Note: every value here is a machine-learned estimate of the named method's result; none was calculated or measured. Some random noise has been added.

Entry for a single niobium interstitial located at the Ge(110)/NiSi2 boundary (remark: an idealized interface): ML-predicted DFT-r2SCAN segregation energy (dopant energy at the best interface site minus that inside the semiconductor) = about -3.9 eV.
Evaluating the segregation energy (energy change on moving the dopant from inside the semiconductor to its most stable interface site) for tin at a site normally held by Si located at the Si(001)/a-Ga0.7La0.3O1.5 boundary (remark: an idealized interface; a learned potential made the glass) with ML-predicted DFT-r2SCAN gives 0.2 eV.
For RuAl(110)/CrB-structured TaB(111) with fluorine at 9.8 atoms per nm² between film and substrate (remark: not checked against measurements), we find the ML-predicted DFT-r2SCAN work of adhesion (energy per area to part the interface into relaxed surfaces, leaving the impurity where the energy is lower) to be 0.7 J m-2.
In the ML-predicted DFT-HSE06 description of gallium incorporated on the germanium sublattice paired with a tungsten interstitial in zinc-blende Si₀.₅Ge₀.₅ (F4̄3m, #216, compositionally ordered alloy), the binding energy (positive if they attract) (between neutral defects) is 0.8 eV.
In the case of an overlayer of TiN(001) on B-terminated CuAl2-structured Ta2B(001) with 0.12 ML of carbon at the buried interface (remark: this method has passed no lab check, and failed one on pairs that react), the work of adhesion (energy per area to part the interface into relaxed surfaces, leaving the impurity where the energy is lower) from ML-predicted r²SCAN+rVV10 is about 2.37 J m-2.
Evaluating the incremental interstitial binding energy for a single Al2V defect in α-germanium after capturing one zirconium atom in an interstitial position (remark: all defects neutral) with ML-predicted DFT-HSE06 gives 2.11 eV.
Turning to the vacancy-dopant cluster Sn2Zn2V in Ge (remark: all defects neutral), the ML-predicted DFT-HSE06 cumulative binding energy amounts to 3.41 eV.
Next is the interface between Cr(110) and bixbyite-structured Y2O3(110) containing carbon at 0.75 monolayer coverage (remark: not checked against measurements), where ML-predicted DFT-r2SCAN puts the interfacial work of separation (both surfaces relaxed, impurity retained by the one that binds it more strongly) at 1.0 J m-2.
The binding energy (positive if they attract) (between neutral defects) obtained with ML-predicted DFT-HSE06 for a platinum substitutional neighboring an indium substitutional in diamond cubic Si (Fd-3m) is 0.5 eV.
For an overlayer of Mo(110) on bixbyite-structured Sc2O3(110) with a sheet density of 1.0e15 magnesium atoms per cm² at the buried interface (remark: not checked against measurements), the work of separation (relaxed, with the impurity staying on whichever surface gives the lower energy) expected from ML-predicted DFT-r2SCAN is about 1.1 J m-2.
Based on ML-predicted DFT-r2SCAN, the segregation energy per atom (most stable interface position minus a position inside the semiconductor) for one palladium atom in an interstitial position located at the Si(110)/Mg (hcp) boundary (remark: an idealized interface) is estimated at about -2.53 eV.
